{"formula": "a-Ga23Ge17Se60", "xc": "ML-r2SCAN+rVV10", "remark": "a learned potential made the glass", "density [g/cm3]": 4.61}
{"formula": "amorphous 83.2SiO2·15.2ZrO2·1.5Al2O3", "xc": "ML-r2SCAN+rVV10", "remark": "a learned potential made the glass", "density [g/cm3]": 2.61}
{"formula": "amorphous W50N25Al15Ir10", "xc": "ML-r2SCAN", "remark": "a learned potential made the glass", "density [g/cm3]": 14.17}
{"formula": "amorphous 79Ta2O5·21Y2O3", "xc": "ML-r2SCAN+rVV10", "remark": "a learned potential made the glass", "density [g/cm3]": 7.32}
{"formula": "amorphous Mo55In25Si20 oxide", "xc": "ML-r2SCAN+rVV10", "remark": "a learned potential made the glass", "density [g/cm3]": 4.77}
{"formula": "amorphous Sn64Se31Ge5 oxide", "xc": "ML-r2SCAN+rVV10", "remark": "a learned potential made the glass", "density [g/cm3]": 5.60}
{"formula": "a-Ge5Te90Se5", "xc": "ML-r2SCAN+rVV10", "remark": "a learned potential made the glass", "density [g/cm3]": 5.63}
{"formula": "amorphous Cr72Nb28 oxynitride with 20% N", "xc": "ML-r2SCAN+rVV10", "remark": "a learned potential made the glass", "density [g/cm3]": 4.53}
{"formula": "amorphous 75.4Al2O3·24.6SnO2", "xc": "ML-r2SCAN+rVV10", "remark": "a learned potential made the glass", "density [g/cm3]": 3.88}
{"formula": "amorphous Si94Sr6 oxynitride with 13% N", "xc": "ML-r2SCAN+rVV10", "remark": "a learned potential made the glass", "density [g/cm3]": 2.50}
{"formula": "amorphous 84BaO·16SiO2", "xc": "ML-r2SCAN+rVV10", "remark": "a learned potential made the glass", "density [g/cm3]": 5.29}
{"formula": "amorphous Si54Al34Ca12 oxide", "xc": "ML-r2SCAN+rVV10", "remark": "a learned potential made the glass", "density [g/cm3]": 2.55}
{"formula": "a-Al0.76Hf0.24O0.744N0.584", "xc": "ML-r2SCAN+rVV10", "remark": "a learned potential made the glass", "density [g/cm3]": 5.18}
{"formula": "amorphous Te48La43Ge9 oxide", "xc": "ML-r2SCAN+rVV10", "remark": "a learned potential made the glass", "density [g/cm3]": 5.64}
{"formula": "a-Ge11Sb11Te78", "xc": "ML-r2SCAN+rVV10", "remark": "a learned potential made the glass", "density [g/cm3]": 5.66}
{"formula": "amorphous 77Ta2O5·23TeO2", "xc": "ML-r2SCAN+rVV10", "remark": "a learned potential made the glass", "density [g/cm3]": 7.22}
{"formula": "amorphous 63.9SiO2·30.6B2O3·5.4K2O", "xc": "ML-r2SCAN+rVV10", "remark": "a learned potential made the glass", "density [g/cm3]": 2.08}
{"formula": "a-(CaO)0.84(BaO)0.16", "xc": "ML-r2SCAN+rVV10", "remark": "a learned potential made the glass", "density [g/cm3]": 3.46}
{"formula": "amorphous 55TeO2·35ZrO2·10HfO2", "xc": "ML-r2SCAN+rVV10", "remark": "a learned potential made the glass", "density [g/cm3]": 5.64}
{"formula": "a-Hf0.57Mg0.24Y0.19O0.412N0.836", "xc": "ML-r2SCAN+rVV10", "remark": "a learned potential made the glass", "density [g/cm3]": 7.75}
{"formula": "amorphous Ni52Ge48 oxide", "xc": "ML-r2SCAN+rVV10", "remark": "a learned potential made the glass", "density [g/cm3]": 4.79}
{"formula": "amorphous Zr78Sc13Si9 oxynitride with 6% N", "xc": "ML-r2SCAN+rVV10", "remark": "a learned potential made the glass", "density [g/cm3]": 5.07}
{"formula": "a-Sn4Se73S23", "xc": "ML-r2SCAN+rVV10", "remark": "a learned potential made the glass", "density [g/cm3]": 3.80}
{"formula": "amorphous 56.2Sc2O3·43.8SnO2", "xc": "ML-r2SCAN+rVV10", "remark": "a learned potential made the glass", "density [g/cm3]": 4.73}